Q: What does ML-HSE06 with spin–orbit coupling give for a GaAs1−xSbx (x = 0.6875)/InxAl1−xAs (x = 0.5625) heterostructure (substrate: InP0.625Sb0.375(001)) (remark: this method failed a lab check)?
A: The valence band offset of GaAs0.3125Sb0.6875 with respect to In0.5625Al0.4375As is 0.62 eV.

Task: estimate the ML-r²SCAN result for a tetragonal SrCu2P2(1 0 5) slab (I4/mmm).
Answer: surface energy per unit area 0.65 J m⁻²

Task: estimate the ML-r2SCAN+rVV10 with HSE06 band edges result for a Te vacancy in triclinic Fe8Sn12Te5O15 (P-1) (remark: further charges may be stable).
Answer: (0/−) acceptor level above the valence band 0.83 eV

Task: estimate the ML model of a dielectric-dependent hybrid with spin–orbit coupling result for a SrSnO3/BiScxIn1−xO3 (x = 0.25) heterostructure (substrate: AgTaO3(001)) (remark: this method failed a lab check).
Answer: valence band offset of SrSnO3 with respect to BiSc0.25In0.75O3 -1.65 eV

Task: estimate the ML-HSE result for Y4TeSe3 (Pm-3m).
Answer: estimated band gap 0.00 eV

Q: What does ML-r2SCAN and r2SCAN+rVV10 give for Ca2BeSb2 (C2221)?
A: The high-frequency relative permittivity is 10.5.

Q: What does ML-r2SCAN with HSE06 band edges give for Sm on β-Ga2O3(100) (remark: this method failed a lab check; 4f levels left out)?
A: The Schottky barrier Φn is 0.05 eV.

Task: estimate the ML-r2SCAN+rVV10 result for a film of Co2FeAl(100) [Fm-3m] on ZrS3(001) [P2_1/m] (remark: this method failed a lab check).
Answer: separation work 2.59 J m⁻²

Task: estimate the ML-HSE06 with spin–orbit coupling result for an InxAl1−xN (x = 0.375)/AlN heterostructure (substrate: GaN(10−10)) (remark: this method failed a lab check).
Answer: conduction band offset of AlN with respect to In0.375Al0.625N 1.54 eV

Q: What does an ML model of a dielectric-dependent hybrid with spin–orbit coupling give for LaAl0.25Sc0.75O3/SrHf0.75Sn0.25O3 on SrTiO3(001) (remark: this method failed a lab check)?
A: The conduction band offset of SrHf0.75Sn0.25O3 with respect to LaAl0.25Sc0.75O3 is -0.16 eV.

Task: estimate the ML-r2SCAN+rVV10 with HSE06 band edges result for Pm-3m TbHg(110) on P31c Si3N4(10-10) (remark: this method failed a lab check; 4f levels left out).
Answer: Schottky barrier Φn 3.62 eV

Q: What does ML-r²SCAN give for Ti5Si2C3 MAX phase?
A: The αV/3 at 300 K is 6.9 ×10⁻⁶ K⁻¹.

Q: What does ML-r2SCAN+rVV10 with HSE06 band edges give for Pm-3m CoAl(110) on Fm-3m CeO2(110) (remark: this method failed a lab check)?
A: The Schottky barrier Φn is 0.73 eV.

Q: What does ML-HSE give for trigonal Y2ONF (P3m1)?
A: The estimated band gap is 3.92 eV.

Q: What does ML-r2SCAN+rVV10 give for a film of YPt3(100) [Pm-3m] on Mg2SiO4(100) [Pnma] (remark: this method failed a lab check)?
A: The separation work is 1.50 J m⁻².

Task: estimate the ML-r2SCAN with HSE06's shift result for amorphous Te63Ta37 oxide (remark: a learned potential made the glass; this method failed a lab check).
Answer: estimated optical band gap (Tauc) 3.78 eV

Task: estimate the ML-r²SCAN result for tetragonal PrY3Au2 (P4/mmm).
Answer: formation energy from the elements -0.59 eV atom⁻¹

Task: estimate the ML-r2SCAN+rVV10 with HSE06 band edges result for Fdd2 Ag2O3(010) on P61 In2Se3(10-10).
Answer: valence band offset of Ag2O3 with respect to In2Se3 -0.82 eV

Task: estimate the ML-r²SCAN result for hexagonal TbB3O6 (P-6c2) (remark: without LO-TO splitting).
Answer: highest-frequency Γ mode without LO–TO splitting 1491 cm⁻¹

Q: What does ML-r²SCAN give for amorphous Mg56Al39Si5 oxide (remark: a learned potential made the glass)?
A: The estimated band gap Eg including band-tail states is 3.67 eV.

Q: What does ML-r²SCAN give for Ti20Zn4B9N9 (C2/m)?
A: The incompressibility is 206 GPa.

Task: estimate the ML-r²SCAN result for tetragonal Rb4PoSe (P4/mmm).
Answer: isotope-pure κph at T = 300 K, averaged over directions (BTE, r2SCAN) 1.05 W/mK

Task: estimate the ML model of a dielectric-dependent hybrid with spin–orbit coupling result for a LaYO3/PbHfxSn1−xO3 (x = 0.25) heterostructure (substrate: BiIn0.5Y0.5O3(001)) (remark: this method failed a lab check).
Answer: conduction band offset of PbHf0.25Sn0.75O3 with respect to LaYO3 -2.92 eV

Task: estimate the ML-r²SCAN result for rhombohedral HfV(TaO4)3 (R3c).
Answer: hole mass 4.4 m0